Neural-network predictions for materials that may not exist:

Sc4GaSiO (Cmcm, #63), (111) slab / ML-r2SCAN / r2SCAN-calculated adsorption energy E_ads for NH2: -2.03 eV
AlFeH2Se3O10 (Pnnm) / ML-HSE06 / predicted VBM–CBM gap: 3.69 eV
trigonal Ta2C(10-10)/tetragonal HgCdTe2(100) [zincblende (110)] / ML-r²SCAN+rVV10 with HSE06 band edges (remark: this method failed a lab check) / Schottky barrier Φn: -0.39 eV
1T-TaSe2/monolayer MoTe2 / ML-r²SCAN+rVV10 / unrelaxed work of adhesion: 0.33 J m⁻²
SrRu2Te5 (P21/c, #14) / ML-r2SCAN / effective mass (holes): 1.14 m_0
Pd2IrS2 (Ibam) / ML-PBEsol / predicted VBM–CBM gap: 0.00 eV
ErAgAs2 (P4/nmm), (102) surface / an ML model of the study of adsorption in HSE06+D4 (starting from r²SCAN+rVV10's structures) / adsorption energy E_ads of CO calculated using HSE06 with the D4 dispersion correction: -0.75 eV
RbLiI2 (P21), (100) surface / ML-r²SCAN+rVV10 / specific surface energy: 0.21 J m⁻²